Machine-learning estimates, not calculations

| formula | functional | remark | work of separation [J/m²] |
|---|---|---|---|
| cubic ZrRh3(100)/L10 NbIr(101) interface | ML-estimated r2SCAN+rVV10 | - | 4.8 |
| I41/amd Sn(100) on C2/m HgCdO2(11-1) | ML-estimated r2SCAN+rVV10 | this method failed a lab check: work of separation | 1 |
| kagome CoSn(0001)/cubic LaNi2(111) interface | ML-estimated r2SCAN+rVV10 | - | 3.4 |
| cubic PtSn2(111)/cubic TiN(100) interface | ML-estimated r2SCAN+rVV10 | - | 0.9 |
| Cu(111)/SiO2(001) (α-cristobalite type) | ML-estimated r2SCAN+rVV10 | this method failed a lab check: a work of adhesion's change between two substrates | 1.5 |
| orthorhombic Pd3Te2(010)/cubic Li3Sb(110) interface | ML-estimated r2SCAN+rVV10 | this method failed a lab check: work of separation | 1.4 |
| orthorhombic GeF2(011)/half-Heusler ZrCoBi(110) interface | ML-estimated r2SCAN+rVV10 | - | 1 |
| rhombohedral BaSiF6(10-10)/rhombohedral SrZrN2(10-14) interface | ML-estimated r2SCAN+rVV10 | - | 0.5 |
| P6/mmm ZrB2(10-11) on Pnnm PtO2(010) | ML-estimated r2SCAN+rVV10 | this method failed a lab check: work of separation | 4.5 |
| pyrochlore Bi2Ru2O7(111)/hexagonal V2AlC(0001) interface | ML-estimated r2SCAN+rVV10 | - | 4.6 |
| A15 Nb3Au(111)/monoclinic Ba2Bi2O5(100) interface | ML-estimated r2SCAN+rVV10 | this method failed a lab check: work of separation | 1.9 |
| cubic Yb(111)/β-BaO2H2(001) interface | ML-estimated r2SCAN+rVV10 | this method failed a lab check: work of separation | 0.9 |
| P63/mmc Ti2AlN(0001) on I4/mcm Co2B(211) | ML-estimated r2SCAN+rVV10 | - | 5.5 |
| trigonal CaMg2Sb2(0001)/rhombohedral GaF3(0001) interface | ML-estimated r2SCAN+rVV10 | - | 2 |
| cubic Fe(110)/orthorhombic HfSi(110) interface | ML-estimated r2SCAN+rVV10 | - | 3.5 |
| cubic YMg(111)/hexagonal Sc2O2S(0001) interface | ML-estimated r2SCAN+rVV10 | this method failed a lab check: work of separation | 1.2 |
| tetragonal Mo5Si3(110)/monoclinic HfO2(10-1) interface | ML-estimated r2SCAN+rVV10 | this method failed a lab check: work of separation | 1.6 |
| P6/mmm TiB2(10-11) on P-6m2 MoC(10-10) | ML-estimated r2SCAN+rVV10 | - | 4.5 |
| I4/mcm V5Si3(100) on I4/mmm NbGa3(101) | ML-estimated r2SCAN+rVV10 | - | 3.9 |
| R-3c InF3(01-12) on R-3 ZnSnF6(11-20) | ML-estimated r2SCAN+rVV10 | - | 1 |
| Fm-3m TaC(100) on Cmcm Zr3AlN(001) | ML-estimated r2SCAN+rVV10 | - | 3 |
| hexagonal MoC(11-20)/cubic Nb3Pt(110) interface | ML-estimated r2SCAN+rVV10 | - | 4.7 |
| β-Ta2N(11-2-1)/orthorhombic InSbS3(001) interface | ML-estimated r2SCAN+rVV10 | this method failed a lab check: work of separation | 2.5 |
| P6/mmm ThNi2(0001) on Fm-3m NaH(100) | ML-estimated r2SCAN+rVV10 | this method failed a lab check: work of separation | 1.2 |
| cubic K2SnCl6(110)/cubic Cu3NbSe4(110) interface | ML-estimated r2SCAN+rVV10 | - | 0.3 |
| bcc Ta(100)/monoclinic Ag2SiS3(001) interface | ML-estimated r2SCAN+rVV10 | this method failed a lab check: work of separation | 2.9 |
| tetragonal InBi(102)/tetragonal CdAs2(110) interface | ML-estimated r2SCAN+rVV10 | this method failed a lab check: work of separation | 0.9 |
| bcc Ta(110)/ZrSi2-type HfGe2(021) interface | ML-estimated r2SCAN+rVV10 | - | 3.6 |
| cubic Li2S(110)/orthorhombic AgCuS(110) interface | ML-estimated r2SCAN+rVV10 | - | 0.7 |
| orthorhombic Cs2S3(010)/TiO2(112) (I41/amd) interface | ML-estimated r2SCAN+rVV10 | - | 0.4 |
| hexagonal perovskite Ba5Nb4O15(0001)/δ-ZnCl2(110) interface | ML-estimated r2SCAN+rVV10 | - | 0.3 |
| A15 Cr3Si(110)/cubic Sc3InN(110) interface | ML-estimated r2SCAN+rVV10 | - | 3.9 |